Read every value below as a machine-learned estimate of what the stated method would give, not as a calculation or measurement. Some random noise has been added.

The estimated DFT-HSE06 result for the binding energy (positive if they attract) (between neutral defects) of a defect pair of a Se dopant on an As site and a P dopant on an As site in zinc-blende AlAs is 0.5 eV.
Note that the estimated DFT-HSE06 binding energy (neutral pair from neutral constituents, positive if bound) for Nb on In's site next to Pt on In's site in InGaZnO4 (P2/m, an ordered alloy) is -0.3 eV.
The binding energy (neutral defects, > 0 is attractive) that estimated DFT-HSE06 assigns to Sb on Si's site next to W on Ge's site in zinc-blende SiGe (F-43m, an ordered alloy) is about 1.8 eV.
As for a pair made of a substitutional vanadium dopant and an interstitial chlorine atom in diamond cubic Si (Fd-3m, #227), the E_bind (positive means attraction) for neutral defects with estimated DFT-HSE06 comes out at 1.92 eV.
For the energy of segregation (dopant at the optimal interface site minus dopant in the semiconductor) for interstitial lithium at the interface that Si(111) forms with Gd₅Si₃ (remark: an idealized interface), the estimated DFT-r2SCAN value is about -0.16 eV.
If estimated DFT-HSE06 is used for Cu(Si)-Cl(i) in diamond cubic elemental silicon (Fd-3m), the resulting E_bind (energy released on pairing) for neutral defects is 1.46 eV.
Estimated relaxed interfacial work of separation for a film of Cd(0001) on V-ended VB₂(0001) with 3.7 carbon atoms per square nanometre at the interface (remark: this method has passed no lab check, and failed one on pairs that react) (estimated r2SCAN+rVV10): 2.14 J m-2.
Within the estimated DFT-r2SCAN approximation, the bulk-to-interface transfer energy (dopant energy at the best interface site minus that in the semiconductor) for an interstitial ruthenium atom at an interface site in the YCu₅/Si(110) stack (remark: an idealized interface) takes the value -2.3 eV.
Checked the estimated DFT-HSE06 E_bind for neutral pair from neutral constituents (positive = bound) for interstitial Ni next to interstitial Zn in zinc-blende GaSb (F-43m) and got 0.8 eV.
For one magnesium atom in place of a host Si atom at the interface that SiGe(110) forms with NiGe (remark: an idealized interface), we find the estimated DFT-r2SCAN interfacial segregation energy to be -2.57 eV.
Density functional theory with estimated DFT-HSE06 puts the binding energy Eb (positive means attraction) for neutral defects for a defect pair of an iron interstitial defect and a substitutional bismuth dopant (Feᵢ–Bi_Ge) in diamond-cubic Ge at 0.4 eV.
Property: binding energy (positive if they attract) (between neutral defects); system: tin incorporated on the silicon sublattice complexed with antimony incorporated on the silicon sublattice in zinc blende Si₀.₅Ge₀.₅ (modeled as an ordered alloy); estimated DFT-HSE06 value: 0.1 eV.
